Estimates for ideal, clean interfaces

## film of YPt<sub>3</sub>(110) (Pm-3m) on Mo<sub>5</sub>Si<sub>3</sub>(110) (I4/mcm)
ML-predicted r2SCAN+rVV10 results
separation work: 4.43 J/m²

## film of TiIr<sub>3</sub>(111) (Pm-3m) on BeO(0001)A (P6<sub>3</sub>mc)
ML-predicted r2SCAN+rVV10 results
remark: this method failed a lab check: work of separation
separation work: 1.74 J/m²